Task: estimate the ML-r²SCAN result for Ca4PdAgSi2 [P-6m2].
Answer: unscreened plasma energy of free electrons 3.26 eV

Q: What does ML-r²SCAN give for Ga4Ti3O12 [P1] (absolute temperature 300 K)?
A: The heat capacity weighted anharmonic linewidth percent of frequency is 3.34.

Q: What does ML-r²SCAN give for Y3Al2Si2 [C2/m]?
A: The interband ε2 (5 eV) is 9.1.

Q: What does ML-r²SCAN give for V5Ti2Mo [I4/mmm]?
A: The bulk over shear modulus is 3.68.